# Neural-network predictions for materials that may not exist

Formula & Space group & Theory & Largest thickness-shear coupling k² [%] \\
\hline
orthorhombic AgInTeS & I2$_{1}$2$_{1}$2$_{1}$ & ML-r²SCAN+rVV10 and r²SCAN & 3.0 \\
Co4SnO8 & F-43m & ML-r2SCAN & 0.3 \\
tetragonal BaZnGe$_{2}$As$_{4}$ & I-4 & ML-r2SCAN & 1.4 \\
LiCuCdSiS₄ & I4̄ & ML-r2SCAN & 3.2 \\
orthorhombic CdPbO$_{2}$ & Pna2$_{1}$ & ML-r2SCAN & 29.4 \\
CsLaSiSe4 & P212121 & ML-r²SCAN+rVV10 and r²SCAN & 0.1 \\
orthorhombic AlGaCo$_{2}$Te$_{2}$O$_{12}$ & Imm2 & ML-r²SCAN+U & 0.4 \\
monoclinic Pb$_{3}$Sr$_{2}$O$_{8}$ & C2 & ML-r2SCAN & 1.2 \\
orthorhombic AgAlTeSe & I2$_{1}$2$_{1}$2$_{1}$ & ML-r²SCAN+rVV10 and r²SCAN & 3.2 \\
monoclinic Ba$_{2}$Mg$_{3}$Sn$_{6}$Sb$_{2}$Se$_{14}$ & Pm & ML-r²SCAN+rVV10 and r²SCAN & 3.1 \\
monoclinic TeAs$_{2}$ & P2$_{1}$ & ML-r²SCAN+rVV10 and r²SCAN & 8.7 \\
triclinic Rb$_{3}$MgScCrO$_{6}$ & P1 & ML-r2SCAN & 2.4 \\
orthorhombic Sr$_{2}$MgBi$_{2}$ & Cmc2$_{1}$ & ML-r²SCAN+rVV10 and r²SCAN & 15.7 \\
monoclinic CsThSbTe & P2$_{1}$ & ML-r²SCAN+rVV10 and PBEsol+U & 0.9 \\
monoclinic BaS$_{3}$O$_{9}$ & Cc & ML-r²SCAN+U and HSE06 & 2.5 \\
rhombohedral Sr$_{2}$TbSbO$_{6}$ & R3 & ML-r2SCAN & 6.3 \\
hexagonal ordered Ca$_{0.5}$Sr$_{0.5}$As & P-62m & ML-r²SCAN+rVV10 and r²SCAN & 0.4 \\
tetragonal AcAlN$_{2}$ & I-42d & ML-r2SCAN & 16.8 \\
orthorhombic ZnSrO$_{2}$ & Pna2$_{1}$ & ML-r2SCAN & 43.0 \\
rhombohedral CaB$_{2}$TiO$_{6}$ & R3 & ML-r2SCAN & 4.2 \\
monoclinic AgScTeS & Cc & ML-r²SCAN+rVV10 and r²SCAN & 4.2 \\
La3NiAlSe7 & P63 & ML-r²SCAN and HSE06 & 14.6 \\
tetragonal ZnMnGa$_{4}$S$_{8}$ & P-4 & ML-r²SCAN+rVV10 and HSE06 & 0.6 \\
monoclinic RaBi$_{2}$Ga$_{2}$O$_{7}$ & C2 & ML-r2SCAN & 4.8 \\